{"formula": "interface of Y₀.₅La₀.₅ScO₃ with KNbO₃ on KTaO₃(001)", "xc": "an ML model of a dielectric-dependent hybrid + spin-orbit coupling", "remark": "this method failed a lab check", "CBO (KNbO₃ − La₀.₅Y₀.₅ScO₃) [eV]": -3.30}
{"formula": "calcium nitride fluoride", "sg": "Fd3̄m", "case": "point defect Li(Ca)", "xc": "ML-HSE06", "remark": "further charges may be stable", "acceptor ionization energy (0/1−) [eV]": 0.69}
{"formula": "BeMnCaP₂", "sg": "P2₁/m", "xc": "ML-HSE06+D3", "E_f [eV/atom]": -0.91}
{"formula": "VSe₂/single-layer h-BN contact", "xc": "ML-r2SCAN+rVV10 with HSE06 band edges", "remark": "this method failed a lab check", "Schottky barrier Φ_n [eV]": 3.90}
{"formula": "orthorhombic CsO (011) on top of rhombohedral Bi₂Te₃ (0001)", "xc": "ML-r2SCAN+rVV10 with HSE06 band edges", "VBO (CsO − Bi₂Te₃) [eV]": 0.44}
{"formula": "amorphous Ga47Sn28In25 oxide", "xc": "ML-r2SCAN+rVV10", "remark": "a learned potential made the glass", "Young's modulus [GPa]": 121}
{"formula": "amorphous Fe34B18Co30Si18", "xc": "ML-r2SCAN", "remark": "a learned potential made the glass", "energy of formation from the elements [eV/atom]": -0.09}
{"formula": "LiRbS", "sg": "P6₃/mmc", "xc": "ML-r2SCAN", "directionally averaged lattice thermal conductivity κ_l at 300 K for a monoisotopic composition (Peierls–Boltzmann equation, r2SCAN) [W m-1 K-1]": 3.00}